{"formula": "Mn₂Ti₂SiGeO₁₀", "sg": "Cmcm, no. 63", "xc": "ML-HSE06", "high-frequency relative permittivity": 3.97}
{"formula": "Ni₃Ga₈Mg₉Ge₄O₃₂", "sg": "C2, no. 5", "xc": "ML-r2SCAN+U", "remark": "without LO-TO splitting", "highest Γ-point phonon frequency [cm-1]": 742}
{"formula": "tetragonal W₅Si₃(101)/orthorhombic AlGaN₂(110) [wurtzite (10-10)] stack, fit 2", "xc": "ML-r2SCAN+rVV10 with HSE06 band edges", "remark": "this method failed a lab check", "barrier height ΦBn [eV]": 1.71}
{"formula": "amorphous As37Si8Te55", "xc": "ML-r2SCAN+D3", "remark": "a learned potential made the glass", "estimated energy gap excluding band tails [eV]": 1.08}
{"formula": "GaCo4Si3Pd4", "sg": "Cmcm", "xc": "ML-r2SCAN, quasi-harmonic to first order", "r2SCAN-calculated average linear thermal expansivity at room temperature [×10⁻⁶ K⁻¹]": 12.1}
{"formula": "Ga₂RbCsAs₂O₇", "sg": "Imm2, no. 44", "xc": "ML-r²SCAN", "effective mass of electrons [m_e]": 1.23}
{"formula": "La8Yb7Am3N32", "sg": "I-43m", "xc": "ML-r²SCAN", "estimated band gap [eV]": 0.00}
{"formula": "α-Cr", "case": "dilute Ge dopant", "xc": "ML-r²SCAN", "solution enthalpy referenced to the pure solute element [eV]": 0.01}
{"formula": "intermetallic Rh₂Ni", "sg": "Pnma, no. 62", "xc": "ML-r²SCAN", "bare plasma frequency ωpl [eV]": 4.68}
{"formula": "Si₁₋ₓGeₓ (x = 0.90625)/Al₀.₁₈₇₅Ga₀.₈₁₂₅As₀.₈₁₂₅P₀.₁₈₇₅ heterojunction, strained to GaAs (001)", "xc": "ML-HSE06 + spin-orbit coupling", "remark": "this method failed a lab check", "VBM of Si₀.₀₉₃₇₅Ge₀.₉₀₆₂₅ relative to Al₀.₁₈₇₅Ga₀.₈₁₂₅As₀.₈₁₂₅P₀.₁₈₇₅ [eV]": 0.69}
{"formula": "GaAs₁₋ₓSbₓ (x = 0.625)/In₀.₅Al₀.₃₁₂₅Ga₀.₁₈₇₅As heterojunction, strained to AlAs₀.₇₅P₀.₂₅ (001)", "xc": "ML-HSE06 + spin-orbit coupling", "remark": "this method failed a lab check", "CBM of In₀.₅Al₀.₃₁₂₅Ga₀.₁₈₇₅As relative to GaAs₀.₃₇₅Sb₀.₆₂₅ [eV]": -0.23}
{"formula": "a-Ge₁₄Te₈₆", "xc": "ML-r2SCAN+D3", "remark": "a learned potential made the glass", "estimated energy gap excluding band tails [eV]": 0.91}
{"formula": "MgCu2Sb2", "sg": "I4/mmm", "case": "(001) surface", "xc": "ML-r²SCAN", "surface energy per unit area [J/m²]": 0.31}
{"formula": "In0.3125Ga0.6875As0.9375Sb0.0625/CdSe on GaSb(110)", "xc": "ML-HSE06 + spin-orbit coupling", "remark": "this method failed a lab check", "VBM of In₀.₃₁₂₅Ga₀.₆₈₇₅As₀.₉₃₇₅Sb₀.₀₆₂₅ relative to CdSe [eV]": 1.04}
{"formula": "copper indium oxide CuInO₂", "sg": "P6₃/mmc, no. 194", "case": "oxygen-site nitrogen (NO)", "xc": "ML-r2SCAN with HSE06 band edges", "remark": "further charges may be stable", "transition level ε(0/-1) measured from the VBM [eV]": 0.66}
{"formula": "In₀.₃₇₅Al₀.₁₈₇₅Ga₀.₄₃₇₅As/AlP₁₋ₓSbₓ (x = 0.25) heterojunction, strained to GaAs (110)", "xc": "ML-HSE06 + spin-orbit coupling", "remark": "this method failed a lab check", "CBM of AlP₀.₇₅Sb₀.₂₅ relative to In₀.₃₇₅Al₀.₁₈₇₅Ga₀.₄₃₇₅As [eV]": -0.03}
{"formula": "Ti₂CaSb₂O", "sg": "P4/mmm, no. 123", "xc": "ML-HSE06", "estimated band gap [eV]": 0.00}
{"formula": "MgGaO₄B", "sg": "Pnma, no. 62", "case": "(031) surface", "xc": "ML-RPBE", "OH adsorption energy (RPBE) [eV]": 1.21}
{"formula": "Ir(111) in contact with MgGa₂O₄(001) (spinel type)", "xc": "ML-r2SCAN+rVV10 with HSE06 band edges", "barrier height ΦBn [eV]": 2.08}
{"formula": "Ru7TiB16", "sg": "Imm2", "xc": "ML-r²SCAN", "elastic shear modulus [GPa]": 181}
{"formula": "intermetallic Ag₅Al₃", "sg": "Fmm2, no. 42", "case": "(100) surface", "xc": "ML-r²SCAN", "work function [eV]": 4.47}
{"formula": "amorphous Ba45Ge28B27 oxide", "xc": "ML-r2SCAN with HSE06's shift", "remark": "a learned potential made the glass; this method failed a lab check", "estimated Tauc bandgap Eg [eV]": 5.07}
{"formula": "intermetallic ZrNiAu", "sg": "C222₁, no. 20", "case": "(010) surface", "xc": "ML-r²SCAN", "surface energy per unit area [J/m²]": 1.69}
{"formula": "TcAgSe2S2", "sg": "I41/a", "xc": "ML-r2SCAN+rVV10", "elastic shear modulus [GPa]": 11.1}